Mg5AlZn (#123) by ML-r²SCAN -> predicted band gap E_g 0.00 eV
Sn (tin) (#227), dilute solid solution of silicon by ML-r²SCAN -> solution energy E_sol (elemental solute reference) 0.75 eV
amorphous SiO2/HfO2 gate stack with 10.9×10¹⁴ cations/cm² in its 50% Ag–50% Ta oxide dipole layer by ML-r²SCAN (remark: a learned potential made the glass; this method failed a lab check; the HfO2 is largely crystalline) -> threshold voltage shift -0.670 V
LiBO2 (I-42d), Si on B's site by ML-r2SCAN with HSE06 band edges (remark: further charges may be stable) -> (0/-) CTL above the VBM 7.40 eV
RbNaPb2F6 (Amm2) by ML-r²SCAN -> m_e* 0.77 m_e
Fe3Ge/CdSe(10-10) by ML-r²SCAN -> interfacial energy σ 1.93 J/m2
Sc5GaSb2 (#140), neutral Sc vacancy, Sc-rich by ML-r²SCAN -> defect formation energy 1.29 eV
monoclinic BiSe2(100) with a trigonal MgAl2C2(10-11) overlayer by ML-r2SCAN+rVV10 (remark: this method failed a lab check) -> work of interfacial separation 0.98 J/m2
amorphous Si87Y13 oxide by ML-r²SCAN (remark: a learned potential made the glass) -> predicted E_gap (incl. tail states) 4.94 eV
MgZnTe2 (P3m1), Mg vacancy, in the growth that favours it most by ML-r2SCAN+rVV10 with HSE06 band edges (remark: further charges may be stable) -> defect formation enthalpy with the Fermi energy at midgap 0.98 eV
SiGe (Ge fraction 0.75)/SiGe (Ge fraction 0.8125) heterojunction, (001) orientation, at the in-plane lattice constant of Si by ML-HSE06 with spin–orbit coupling (remark: this method failed a lab check) -> valence band discontinuity ΔE_v (positive if higher in Si0.25Ge0.75) -0.07 eV
MoIr2Sn8 (#4) by ML-r²SCAN -> plasma frequency 1.99 eV